formula  space group  system  method  remark  result
ZnIrVS$_{4}$  Imma, No. 74  -  ML-r2SCAN  -  free-carrier plasma frequency 0.8 eV
Ba2ZnWO6  Fm-3m  N on O's site  ML-HSE06  further charges may be stable  (+/0) defect level above the top of the valence band 1.4 eV
LiBaScS3  Cmcm  (100) surface, from the bulk band edges  ML-r2SCAN+rVV10  -  valence band maximum below the vacuum level 4.9 eV
monolayer antimonene on Ru(10-11)  -  -  ML-r2SCAN+rVV10 with HSE06 band edges  this method failed a lab check  electron injection barrier 1.0 eV
a-Si$_{0.51}$Sc$_{0.24}$Al$_{0.2}$La$_{0.05}$O$_{1.05}$N$_{0.47}$  -  -  ML-r2SCAN  a learned potential made the glass  predicted electronic band gap taking tail states into account 3.2 eV
monolayer BiOBr on Re(0001)  -  -  ML-r2SCAN+rVV10 with HSE06 band edges  this method failed a lab check  electron injection barrier -0.5 eV
SrCu$_{2}$In  Fm$\bar{3}$m, No. 225  -  ML-r2SCAN  without LO-TO splitting  highest-frequency Γ mode without LO–TO splitting 162 1/cm
a-Si$_{0.84}$Ta$_{0.09}$Sc$_{0.07}$O$_{1.51}$N$_{0.33}$  -  -  ML-r2SCAN  a learned potential made the glass  ΔE$_{f}$ -2.6 eV atom⁻¹
Nd$_{5}$Ni$_{3}$Sn$_{6}$Rh$_{2}$W$_{4}$  Cmcm, No. 63  -  ML-r2SCAN  -  electrical resistivity at 300 K 106 μΩ-cm
Ca4CrRhV2O12  P-1  -  ML-r2SCAN+U  without LO-TO splitting  highest-frequency Γ mode without LO–TO splitting 779 1/cm
SmTl9Sb2Te5S6  C2  Sm and Tl on each other's sites, charge: 0  ML-r2SCAN+rVV10  -  E$_{f}$ (close antisite pair) 0.8 eV
AlP/In$_{0.1875}$Ga$_{0.8125}$As$_{0.25}$P$_{0.75}$ (substrate: GaAs(001))  -  -  ML-HSE06 with spin–orbit coupling  this method failed a lab check  valence band offset (first layer relative to the second layer) -0.6 eV
LaOs2 on SiGe(001)  -  -  ML-r2SCAN with HSE06 band edges  this method failed a lab check  electron injection barrier 0.5 eV
ordered Mg$_{0.25}$Cd$_{0.75}$CO$_{3}$  R$\bar{3}$, No. 148  -  ML-HSE06  -  predicted band gap E$_{g}$ 5.1 eV
Bi$_{7}$TaO$_{16}$(1$\bar{1}$0)  P$\bar{1}$, No. 2  -  ML-r2SCAN  -  valence band maximum below the vacuum level 5.9 eV
a-SiO$_{2}$–GeO$_{2}$–MgO (50 mol% SiO$_{2}$, 29 mol% GeO$_{2}$, 21 mol% MgO)  -  -  ML-r2SCAN+rVV10  a learned potential made the glass  material density 3.0 g/cc